Estimated by a model fitted to DFT

ML-estimated HSE06 gives a complex of F replacing an O atom and a Mn atom occupying an Al site in α-Al2O3 (remark: shallow levels aren't counted) a transition level below conduction band (0/-1) of 1.23 eV. ML-estimated HSE06 gives Nb on the Hf sublattice and an interstitial C atom side by side in monoclinic HfO2 (remark: shallow levels aren't counted) an energy of the -1/-2 transition below the conduction band bottom of 1.2 eV. ML-HSE06 gives the Na-on-Ga substitution directly beside Si substituting for As in zinc-blende GaAs (remark: shallow levels aren't counted) a ε(-1/-2) measured down from the conduction band edge of 0.65 eV. estimated HSE06 predicts that the 1NN complex of an extra Co atom between lattice sites with the Li interstitial in C (Fd-3m) (remark: shallow levels aren't counted) has a 0/-1 transition level relative to the CBM (downward) of 0.05 eV. ML-estimated HSE06 predicts that substitutional La on the Zr site paired with one In atom in place of a host Zr atom at nearest-neighbour distance in monoclinic ZrO2 (P21/c) (remark: shallow levels aren't counted) has a CBM-referenced depth of ε(+1/0) of 4.8 eV. ML-HSE06 gives Se substituting for O beside a Ge atom occupying a Zr site in Hf0.5Zr0.5O2 in hafnia's polar orthorhombic form, with Hf and Zr in alternate (001) planes (remark: shallow levels aren't counted) a +2/0 level below the conduction band minimum of 3.72 eV. estimated HSE06 gives Li replacing a Si atom paired with Te substituting for O in α-quartz SiO2 (remark: shallow levels aren't counted) a E_C − ε(+2/+1) of 6.15 eV. ML-HSE06 gives B on Al's site next to Sn on Al's site in wurtzite AlN (P63mc) (remark: shallow levels aren't counted) a +2/+1 level below the conduction band minimum of 5.6 eV. ML-estimated HSE06 predicts that P at a site normally held by Si directly beside an extra Cu atom between lattice sites in 4H-SiC (remark: shallow levels aren't counted) has a depth of the +2/+1 level below the CBM of 1.12 eV. ML-HSE06 gives the Cd_Al-V_Al complex in zinc-blende AlAs (remark: shallow levels aren't counted) a transition level below conduction band (-2/-3) of 0.67 eV. surrogate DFT-HSE06 predicts that a defect pair of a vanadium interstitial and a substitutional C dopant in Si (remark: shallow levels aren't counted) has a (+/2+) CTL below the CBM of 0.82 eV. ML-estimated HSE06 gives Zn on the B site beside B in place of one N atom in h-BN (P63/mmc) (remark: shallow levels aren't counted) a +1/0 thermodynamic level below the CBM of 3.96 eV. ML-HSE06 gives Cl on S's site next to Sr on W's site in 2H-WS2 (P63/mmc) (remark: shallow levels aren't counted) a depth of the +1/0 level below the CBM of 1.45 eV. ML-HSE06 gives an extra Cu atom between lattice sites directly beside F substituting for O in rutile GeO2 (remark: shallow levels aren't counted) a distance of the +1/0 level below the conduction band of 0.21 eV. estimated HSE06 predicts that the nearest-neighbour configuration of a single N interstitial and an extra H atom between lattice sites in fluorite CaF2 (remark: shallow levels aren't counted) has a depth of the +1/0 level below the CBM of 6.53 eV. surrogate HSE06 predicts that interstitial F next to interstitial Mn in wurtzite ZnO (remark: shallow levels aren't counted) has an energy of the +3/+2 transition below the conduction band bottom of 2.09 eV. ML-predicted HSE06 predicts that P occupying one B site and substitutional Ti on the B site on neighbouring sites in zinc-blende BAs (remark: shallow levels aren't counted) has a transition level below conduction band (+1/0) of 0.48 eV. estimated HSE06 predicts that substitutional aluminum on the lanthanum sublattice paired with an extra, interstitial chlorine atom in A-type La2O3 (remark: shallow levels aren't counted) has a charge transition level (+2/+1) below the conduction band minimum of 4.56 eV. ML-estimated HSE06 predicts that the Ga_W-Ni_i complex in bulk 2H-WSe2 (remark: shallow levels aren't counted) has a E_C − ε(0/-1) of 1.31 eV. ML-HSE06 predicts that a complex of an extra O atom between lattice sites and the Ca_Ge substitutional defect at nearest-neighbour separation in germanium (remark: shallow levels aren't counted) has a 0/-2 thermodynamic level below the CBM of 0.17 eV. ML-estimated HSE06 gives Na on Ti's site next to Y on Ti's site in rutile TiO2 (remark: shallow levels aren't counted) an energy of the -2/-4 transition below the conduction band bottom of 2.41 eV. ML-predicted HSE06 predicts that the As_O-H_i complex in MgO (Fm-3m) (remark: shallow levels aren't counted) has a +1/0 transition level relative to the CBM (downward) of 4.59 eV. ML-predicted HSE06 predicts that La on Zn's site next to La on Zn's site in cubic ZnTe (remark: shallow levels aren't counted) has a ε(+2/+1) measured down from the conduction band edge of 0.05 eV. ML-estimated HSE06 gives carbon in place of one oxygen atom paired with a vacancy on the oxygen site in cubic Y2O3 (Ia-3) (remark: shallow levels aren't counted) a charge transition level (+4/+3) below the conduction band minimum of 3.22 eV.